Rough figures, taken from calculations and perturbed at random

According to approximate HSE06, Zr at a Si site beside a Sn atom occupying a Si site in α-quartz SiO2 (P3221) has an energy of the +1/0 transition above the valence band top of 0.24 eV. At the approximate HSE06 level, a complex of Mg at a Ga site and Mg at a Ga site in wurtzite GaN (P63mc) shows a binding energy for all-neutral constituents of 0.18 eV. At the approximate r2SCAN level, Mn_i(+3) in crystalline InGaZnO4, with Ga and Zn ordered in rows (unpaired electrons: 4) (remark: In r2SCAN a form with the displaced host atom further from the guest, or the host further rearranged, lies up to 0.1 eV below the lowest compact form) shows a kinetic barrier to long-range diffusion (along [0 1 0]) of 0.78 eV. According to approximate HSE06, La on Hf's site next to W on Hf's site in monoclinic HfO2 (P21/c) has a +1/0 level relative to the VBM of 3.36 eV. At the approximate r2SCAN level, the +4 state of interstitially diffusing Zr in YF3 (Pnma) (orthorhombic) (remark: The lowest form's or the saddle's largest moves, in the smaller cell and then in HSE06, add up to over 0.8 Å, so HSE06's value is less sure) shows a rate-limiting migration barrier (along [0 1 0]) of 1.48 eV. According to approximate HSE06, Be on C's site next to interstitial C in C (Fd-3m) (remark: Be_C–C_i(+2) has rearranged away from the named sites) has a binding energy (positive if they attract) (Fermi level at mid-gap) of 4.59 eV. According to approximate HSE06, the V_O defect as a nearest neighbour of substitutional Ga on the Sn site in rutile SnO2 (P42/mnm) has a binding energy (positive if they attract) (Ga_Sn(-1) + v_O(+2) → Ga_Sn–v_O(+1)) of 1.51 eV. According to approximate r2SCAN, substitutional N on the C sublattice diffusing with a C vacancy, q = -1 in SiC (P63mc) (4H) has a migration enthalpy (within the (0 0 1) plane) of 3.81 eV.